Learned estimates of DFT results for possibly hypothetical materials (not simulated directly)

Sr3Fe9CoO19 in #2 (temperature: 300 K) was studied in ML-r²SCAN+U, where its lattice thermal conductivity without isotope scattering equals 4.0 W/(m K). A substitutional nitrogen impurity at the oxygen site (NO) in Ca8Nb6Ru4O33 in #38 (under the most favorable growth conditions for the defect) was studied in ML-r²SCAN with HSE06 band edges (remark: further charges may be stable), where its formation energy ΔE_f with the Fermi level at the center of the bandgap equals 3.48 eV. the Al (110)/Sr3Sn2O7 (001) interface, coincidence cell 2 was studied in ML-r²SCAN+rVV10 with HSE06 band edges (remark: this method failed a lab check), where its electron barrier height equals 0.21 eV. Within ML-HSE06 + spin-orbit coupling, the MgSe/GaSb heterojunction, pseudomorphic on InP(110) (remark: this method failed a lab check) is found to have a conduction band step from MgSe to GaSb of -0.19 eV.